Compound, Space group, System, Method, Result
Ti8Nb3SbO26(001), P2/m, -, ML-r²SCAN, r2SCAN-calculated hydrogen adsorption energy ΔE_H -0.27 eV
Sn3Ru2CuHg(01-15), R3m, -, ML-r²SCAN, NH2 adsorption energy using the regularized-restored SCAN (r²SCAN) functional -0.20 eV
AgHgAlTe3(010), Cm, -, an ML model of the study of adsorption in HSE06+D4 (starting from r2SCAN+rVV10's structures), ΔE_ads of S (HSE06-D4) 0.17 eV
Ca3HfP2S2(10-116), R-3m, -, an ML model of the study of adsorption in HSE06+D4 (starting from r2SCAN+rVV10's structures), energy of adsorption of CO from the D4-corrected HSE06 hybrid functional -0.79 eV
YRu4As5(101), P4/nmm, -, ML-RPBE, RPBE adsorption energy of H -0.39 eV
NaCr3O8, C2/m, (001) surface, an ML model of the study of adsorption in HSE06 (starting from r2SCAN's structures), ΔE_ads(CH3) at the HSE06 level 1.01 eV
AuSn3Te4(10-11), R3m, -, ML-RPBE, adsorption energy of CO calculated with the RPBE functional -0.11 eV
Y2MgSiS6(10-14), R-3, -, an ML model of the study of adsorption in HSE06+D4 (starting from r2SCAN's structures), ΔE_ads of H (HSE06-D4) 0.47 eV
nickel monosulfide(0001), R-3m, -, an ML model of the study of adsorption in HSE06+D4 (starting from r2SCAN's structures), ΔE_ads of H (HSE06-D4) -0.08 eV
Y2ScZrSb4(101), P2/m, -, an ML model of the study of adsorption in HSE06 (starting from r2SCAN's structures), H adsorption energy (HSE06) 0.25 eV
Gd4Er6Te5C5(100), Pmm2, -, ML-r²SCAN, r2SCAN-calculated hydrogen adsorption energy ΔE_H -1.00 eV
Ru2ZnSb, Fm-3m, (100) surface, ML-RPBE, adsorption energy of OH calculated with the RPBE functional 0.09 eV
SrTiO3, Amm2, (101) surface, ML-r²SCAN, r2SCAN-calculated sulfur adsorption energy ΔE_S 0.10 eV
InAu3Se2, R-3m, (001) surface, an ML model of the study of adsorption in HSE06 (starting from r2SCAN's structures), O adsorption energy (HSE06) 2.30 eV
ZrCuSiP(101), P4/nmm, -, ML-RPBE, RPBE adsorption energy of H -0.56 eV
MnWN2(120), Pbcm, -, an ML model of the study of adsorption in HSE06+D4 (starting from r2SCAN's structures), energy of adsorption of CO from the D4-corrected HSE06 hybrid functional -2.08 eV
Ba4RhIn(110), C2/c, -, an ML model of the study of adsorption in HSE06 (starting from r2SCAN's structures), ΔE_ads(NH3) at the HSE06 level -0.50 eV
TiP2S6(101), P42/m, -, an ML model of the study of adsorption in HSE06 (starting from r2SCAN+rVV10's structures), ΔE_ads(CO) at the HSE06 level -0.28 eV
YSc2MgPd4, R-3m, (10-11) surface, ML-RPBE, RPBE adsorption energy of H -0.42 eV
Pa3TaC4(100), Pm-3m, -, an ML model of the study of adsorption in HSE06 (starting from r2SCAN's structures), H adsorption energy (HSE06) -0.55 eV
NdRh2Cu2, I4/mmm, (103) surface, ML-RPBE, adsorption energy of NH2 calculated with the RPBE functional -0.39 eV
Ca4SnBi4, Cmce, (201) surface, ML-r²SCAN, r2SCAN-calculated oxygen adsorption energy ΔE_O -0.81 eV
HoSc4Al8(100), I4/mmm, -, an ML model of the study of adsorption in HSE06 (starting from r2SCAN's structures), O adsorption energy (HSE06) -2.94 eV
Mg6MoO8(111), Pm-3, -, ML-r²SCAN, H2O adsorption energy using the regularized-restored SCAN (r²SCAN) functional -1.29 eV
Ti3Fe2Ga, P4/mmm, (111) surface, ML-RPBE, RPBE adsorption energy of H -0.80 eV
lutetium dicarbide(001), I4/mmm, -, ML-r²SCAN, r2SCAN-calculated nitrogen adsorption energy ΔE_N -0.36 eV
CeRhAu(001), C2/m, -, an ML model of the study of adsorption in HSE06+D4 (starting from r2SCAN's structures), energy of adsorption of OH from the D4-corrected HSE06 hybrid functional -0.96 eV
CaLa11YHf11(11-24), P-6m2, -, an ML model of the study of adsorption in HSE06 (starting from r2SCAN's structures), N adsorption energy (HSE06) -3.13 eV
Sr4LaFe3, Pmm2, (001) surface, ML-RPBE, RPBE adsorption energy of Cl -2.73 eV
LaYFeTe2Se2(30-1), P21/m, -, an ML model of the study of adsorption in HSE06+D4 (starting from r2SCAN+rVV10's structures), ΔE_ads of O (HSE06-D4) 0.21 eV
Ca6Ga23(100), Fm-3m, -, ML-RPBE, adsorption energy of OH calculated with the RPBE functional -1.22 eV
NiGaB, F-43m, (111) surface, ML-RPBE, RPBE adsorption energy of H -0.33 eV